* Ag6Ge4Sn4BP13 (space group #146): ML-r2SCAN enthalpy of formation 0.0 eV/atom
* La5YS8 (space group #82): ML-r²SCAN+rVV10 enthalpy of formation -2.5 eV/atom
* Ba2Sr3Si2P8 (space group #43): ML-r2SCAN enthalpy of formation -1.0 eV/atom
* NaRh4S6Br (space group C2/m): ML-HSE06+D3 enthalpy of formation -0.7 eV/atom
* MgRu2Si (space group #63): ML-r2SCAN enthalpy of formation -0.4 eV/atom
* CaNd2SnO6 (space group #148): ML-HSE06 enthalpy of formation -2.9 eV/atom
* CrSbSe4 (space group C2/m): ML-r²SCAN+rVV10 enthalpy of formation -0.5 eV/atom
* Zr2CrNiIr2In2 (space group #164): ML-r2SCAN enthalpy of formation -0.5 eV/atom